* tetragonal Tb₂O₃ [No. 88], temperature: 300: ML-r2SCAN meta-GGA average lattice thermal conductivity κL at 300 K without isotope scattering (Boltzmann transport equation, r2SCAN) 5.8 W/(m·K)
* monoclinic Bi₆TiO₈(PO₄)₂ [No. 5]: ML-r2SCAN meta-GGA mh* 4.3 m0
* VNi₂Ga/Ga₂AsSb (110) interface: ML-r2SCAN with HSE06 band edges (remark: this method failed a lab check) n-type Schottky barrier height -0.02 eV
* stannite CuZn₂GaS₄, Zn-site Li, at the defect's most favorable μ limit: ML-r2SCAN with HSE06 band edges (remark: further charges may be stable) formation energy with the Fermi level at midgap -0.15 eV
* orthorhombic HoNi₂O₃(O₂) [No. 63], (0 1 0)-oriented surface: ML-RPBE energy of adsorption of CO (GGA-RPBE) -0.52 eV
* tetragonal Na₅Ba₂Te₂ [No. 108]: ML-r2SCAN+rVV10 (remark: without LO-TO splitting) highest-frequency Γ mode without LO–TO splitting 171 1/cm
* a-BiTiTaOx (Bi:Ti:Ta = 73:18:9): ML-r2SCAN+rVV10 (remark: a learned potential made the glass) per-atom formation energy -1.92 eV atom⁻¹
* (1 0 0) tetragonal ThTiNb₆BC₄ surface [No. 139]: ML-r2SCAN meta-GGA surface energy 1.91 J m⁻²